Estimated by a model fitted to DFT

## zinc blende GaAs (F-43m), substitutional Mn impurity at the Ga site next to an As-site vacancy
ML-predicted HSE06 hybrid DFT results
remark: shallow levels aren't counted
acceptor ionization energy (0/-1): 0.88 eV

## tetragonal rutile SnO$_2$, substitutional Lu impurity at the Sn site next to a substitutional Mg impurity at the Sn site
ML-estimated HSE06 hybrid DFT results
remark: shallow levels aren't counted
triple acceptor level (-2/-3) above E$_v$: 2.09 eV

## 2H-MoS2 (P63/mmc), Br on S's site next to Re on Mo's site
estimated HSE06 hybrid DFT results
remark: shallow levels aren't counted
donor level (+1/0) above E$_v$: 1.29 eV

## diamond cubic Si, substitutional B next to substitutional Ga
estimated HSE06 hybrid DFT results
remark: shallow levels aren't counted
double acceptor level (-1/-2) above E$_v$: 0.44 eV

## rutile GeO$_2$, interstitial C atom next to an interstitial Ni atom
ML-HSE06 hybrid DFT results
remark: shallow levels aren't counted
triple donor level (+3/+2) above E$_v$: 1.35 eV

## HfO$_2$ (Pca2$_1$), substitutional La impurity at the Hf site next to a substitutional Te impurity at the O site
ML-predicted HSE06 hybrid DFT results
remark: shallow levels aren't counted
transition level (+3/+1) above E$_v$: 1.41 eV

## beta-Si$_3$N$_4$, substitutional K impurity at the Si site next to a substitutional P impurity at the Si site
surrogate HSE06 hybrid DFT results
remark: shallow levels aren't counted
transition level (-2/-4) above E$_v$: 5.27 eV

## BN (F-43m), substitutional O impurity at the N site next to an interstitial Mn atom
ML-predicted HSE06 hybrid DFT results
remark: shallow levels aren't counted
donor level (+1/0) above E$_v$: 3.91 eV

## 4H-SiC (P63mc), interstitial Cl next to interstitial O
ML-HSE06 hybrid DFT results
remark: shallow levels aren't counted
transition level (+1/-1) above E$_v$: 2.13 eV

## zinc blende SiGe, substitutional Ag impurity at the Ge site next to a substitutional Al impurity at the Si site, alloy in an ordered configuration
ML-estimated HSE06 hybrid DFT results
remark: shallow levels aren't counted
double acceptor level (-1/-2) above E$_v$: 0.81 eV

## wurtzite AlN, substitutional Mn impurity at the Al site next to a substitutional Nb impurity at the Al site
ML-predicted HSE06 hybrid DFT results
remark: shallow levels aren't counted
triple donor level (+3/+2) above E$_v$: 0.23 eV

## ZnTe (F-43m), Ag on Zn's site next to interstitial C
ML-predicted HSE06 hybrid DFT results
remark: shallow levels aren't counted
donor level (+1/0) above E$_v$: 0.66 eV

## α-Al$_2$O$_3$ (R-3c), substitutional Ag impurity at the Al site next to a substitutional Sn impurity at the Al site
ML-predicted HSE06 hybrid DFT results
remark: shallow levels aren't counted
acceptor ionization energy (0/-1): 1.78 eV

## m-ZrO$_2$, substitutional Cl impurity at the O site next to an interstitial C atom
estimated HSE06 hybrid DFT results
remark: shallow levels aren't counted
triple acceptor level (-2/-3) above E$_v$: 5.18 eV

## zinc blende GaP, substitutional Sr impurity at the Ga site next to a substitutional Y impurity at the Ga site
ML-HSE06 hybrid DFT results
remark: shallow levels aren't counted
acceptor ionization energy (0/-1): 0.29 eV

## 2H-WS2 (P63/mmc), Nb on W's site next to Sb on W's site
estimated HSE06 hybrid DFT results
remark: shallow levels aren't counted
double acceptor level (-1/-2) above E$_v$: 0.31 eV

## HfZrO$_4$ (Pc), substitutional Ga impurity at the Hf site next to a substitutional Mn impurity at the Hf site, alloy in an ordered configuration
estimated HSE06 hybrid DFT results
remark: shallow levels aren't counted
double donor level (+2/+1) above E$_v$: 0.61 eV

## diamond (C), substitutional S next to an interstitial Co atom
ML-HSE06 hybrid DFT results
remark: shallow levels aren't counted
triple donor level (+3/+2) above E$_v$: 0.64 eV

## alpha-quartz SiO$_2$, substitutional Ga impurity at the O site next to a substitutional N impurity at the O site
ML-predicted HSE06 hybrid DFT results
remark: shallow levels aren't counted
double acceptor level (-1/-2) above E$_v$: 5.87 eV

## wurtzite ZnO, substitutional C impurity at the O site next to a substitutional Li impurity at the Zn site
ML-HSE06 hybrid DFT results
remark: shallow levels aren't counted
transition level (+5/+4) above E$_v$: 0.45 eV

## zinc blende InP, substitutional Ge impurity at the In site next to an interstitial C atom
ML-predicted HSE06 hybrid DFT results
remark: shallow levels aren't counted
acceptor ionization energy (0/-1): 1.33 eV

## MgO (Fm-3m), substitutional B impurity at the Mg site next to a substitutional Zr impurity at the Mg site
ML-HSE06 hybrid DFT results
remark: shallow levels aren't counted
donor level (+1/0) above E$_v$: 5.61 eV

## sinoite (Si$_2$N$_2$O), substitutional C impurity at the Si site next to an interstitial Cu atom
ML-predicted HSE06 hybrid DFT results
remark: shallow levels aren't counted
acceptor ionization energy (0/-1): 3.75 eV

## CuAu-I ordered InGaAs2 (P-4m2), vacancy of In next to interstitial Fe, an ordered alloy
surrogate HSE06 hybrid DFT results
remark: shallow levels aren't counted
acceptor ionization energy (0/-1): 0.12 eV